A fitted model's guesses for possibly hypothetical materials (not first-principles results)

Calculations on the (101) surface of monoclinic Ag2MgSiSeS3 in P21/m (from the bulk band edges) with ML-DFT (r2SCAN) yield an electron affinity of 3.96 eV.
Calculations on orthorhombic TiZn2CuGe2O9 in Pnma (temperature: 300 K) with ML-DFT (r2SCAN) yield a phonon frequency at which cumulative κ_lat reaches 90% of the total of 188 cm-1.
With ML-r2SCAN+U, we obtain for rhombohedral Mg2SbAlO6 in R3 a max. phononic bandgap width of 31 cm-1.
Calculations on triclinic Bi3VO6 (bismuth vanadium oxide) in P-1 with ML-hybrid DFT (HSE06) yield a density ρ of 8.42 g/cc.
With ML-DFT (r2SCAN), we obtain for Ag4NiTi7 in P-3m1 a bare intraband plasma frequency ħω_p of 2.86 eV.
Calculations on orthorhombic La2Ni2TaC (lanthanum nickel tantalum carbide) in Immm with ML-DFT (r2SCAN) yield a reflectivity (650 nm) of 53.2 %.
With ML-DFT (r2SCAN), we obtain for cubic Mo6AlRh intermetallic in Pm-3 a formation enthalpy with spin-orbit coupling of -0.14 eV per atom.
Calculations on orthorhombic KRb2Ag9Te4Se2 in Pbam with ML-r2SCAN+rVV10 yield an estimated Eg^SOC of 0.26 eV.
With ML-DFT (r2SCAN), we obtain for orthorhombic Gd3YO6 (gadolinium yttrium oxide) in Cmc21 a F_vib(50 K) of 54.4 meV atom⁻¹.
With ML-r2SCAN shifted to the HSE06 gap, we obtain for orthorhombic YN (yttrium nitride) in Cmmm an absorption coefficient at 589 nm from direct transitions of 14.5 per μm.
Calculations on K5TlBr6 in C2/m with ML-r2SCAN + SOC yield a spin-splitting parameter α of the valence band of 0.0000 eV Å.
Calculations on tetragonal AlZnInSi6P4 in P-4m2 with ML-DFT (r2SCAN) yield a strongest IR peak position of 432 cm-1.
With ML-DFT (r2SCAN), we obtain for rhombohedral Ta2SeC in R3m an imaginary dielectric function ε2(633 nm) of 18.5.
With ML-DFT (r2SCAN), we obtain for monoclinic Ca3Y3Ti10Ag3Rh5 in Cm a lightness (L*) of 76.4.
With ML-DFT (r2SCAN), we obtain for BaRhGa2 in P21/m a ρ0λ product of 22.3 ×10⁻¹⁶ Ω m².
With ML-DFT (r2SCAN), we obtain for monoclinic LaTa4SnGeS in P21/m a binding energy per atom relative to free atoms (SOC included) of 6.14 eV per atom.
Calculations on Na8SnO6 in R-3 with ML-r2SCAN shifted to the HSE06 gap yield a birefringence Δn at 589 nm of 0.0114.
With ML-DFT (r2SCAN), we obtain for Li3Ca6ErNi13Sn3C2 in R3m a reflectivity (650 nm) of 52.8 %.
Calculations on RbWOBr4 in C2 with ML-DFT (r2SCAN) yield a maximum clamped-film piezoelectric constant e31,f of 0.251 C m⁻².
Calculations on tetragonal MgSrSn2P4 (magnesium strontium tin phosphide) in P4mm with ML-r2SCAN+rVV10 and r2SCAN yield a total infrared intensity of 3739 km/mol.
Calculations on Cu(001) on ZrO2(210) (polar orthorhombic hafnia structure) with ML-r2SCAN+rVV10 (remark: this method failed a lab check) yield a work of adhesion Wad (at most 2γ_metal) of 1.19 J/m2.
With ML-r2SCAN with HSE06 band edges, we obtain for Hf_O in orthorhombic Na2O (sodium oxide) in Pnma (remark: further charges may be stable) a (+1/0) defect level below the bottom of the conduction band of 0.71 eV.
With ML-r2SCAN shifted to the HSE06 gap, we obtain for orthorhombic SrLa4Y4TiO15 in Cmmm an absorption coefficient at 589 nm from direct transitions of 0.0 per μm.
With ML-r2SCAN+U, we obtain for monoclinic Ba3U2O7 (barium uranium oxide) in C2 a hole effective mass along c of 4.9 mₑ.
With ML-DFT (r2SCAN), we obtain for orthorhombic K2VSbSeS4 in Pnma (temperature: 300 K) a phonon frequency at which cumulative κ_lat reaches 90% of the total of 116 cm-1.
With ML-r2SCAN+U, we obtain for cubic RhGd3O4 (rhodium gadolinium oxide) in Pm-3n an imaginary dielectric function ε2(633 nm) of 4.9.
With ML-r2SCAN+U shifted to the HSE06 gap, we obtain for Sr3Ti9O20 in R3m a birefringence Δn at 589 nm of 0.55.
With ML-r2SCAN+rVV10, we obtain for Pmmn Cu3Sn(021) on Fm-3m Cs2SnCl6(111) a shortest interatomic distance across the interface of 2.69 angstrom.
With ML-r2SCAN+rVV10, we obtain for La4Cu4SnSb3 in P-42m a F_vib(200 K) of -11.9 meV atom⁻¹.
Calculations on CaLaMnTaO6 in P21 with ML-r2SCAN+U+rVV10 yield a volume per atom of 12.6 A^3/atom.
Calculations on Hf2TaSr3 in Pnma with ML-DFT (r2SCAN) yield a C12 of 19 GPa.
Calculations on Pd(111)/YVO4(110) (zircon structure) with ML-r2SCAN+rVV10 (remark: this method failed a lab check) yield a Young contact angle θY of 122 °.